Compound  Theory  Remark  Valence-band edge of β-Al₁.₂₅In₀.₅Ga₀.₂₅O₃ above that of β-Al₀.₂₅In₀.₂₅Ga₁.₅O₃ [eV]
β-Al₁.₂₅In₀.₅Ga₀.₂₅O₃/β-Al₀.₂₅In₀.₂₅Ga₁.₅O₃ interface grown on β-Ga₂O₃(001)  an ML model of a dielectric-dependent hybrid + spin-orbit coupling  this method failed a lab check  -0.1